Machine-learning estimates for possibly hypothetical materials (not first-principles results)

ML-DFT-r2SCAN gives YPt₄Ge₆ in I4̄2m a resistivity times mean free path along worst axis of 39.7 ×10⁻¹⁶ Ω m².
ML-DFT-r2SCAN predicts that K7SrLu2B15O30 in R32 has a r2SCAN gap without the coupling of 4.91 eV.
ML-DFT-r2SCAN predicts that Sr₂HfTaO₆ in P6̄ has a cohesive energy with spin-orbit coupling of 6.80 eV/atom.
ML-DFT-r2SCAN gives TaV₅W₄ in P4/mmm a universal anisotropy index of 1.16.
ML-DFT-HSE06 predicts that Np₄PuS₁₀ in I4/m has a predicted least direct gap of 1.51 eV.
ML-DFT-r2SCAN gives Sc₅Ag₄Sn in P4/mmm a longitudinal sound speed of 4.51 km/s.
ML-DFT-r2SCAN predicts that GaRuP₂ in Pmc2₁ has an elastic constant (C66) of 81.1 GPa.
ML-DFT-r2SCAN gives Co₇Ru in P6̄m2 a reflectance (650 nm) of 68.4 %.
ML-r2SCAN+rVV10 and r2SCAN predicts that Ag₆TaVSe₈ in P4̄m2 has a mean longitudinal polar phonon of 21.0 meV.
ML-r2SCAN+rVV10 predicts that RbCu₃MoO₁₁ in P1 has a volume of 13.2 Å³ per atom.
ML-r2SCAN with spin–orbit coupling gives C₁₂H₁₂NaNO₃S in P2₁ a conduction spin splitting of 0.0 meV.
ML-r2SCAN shifted to the HSE06 gap with spin–orbit coupling gives ScFeSi₁₇Ge₃N₂₉ in P1̄ a refractive index at 589 nm of 2.10.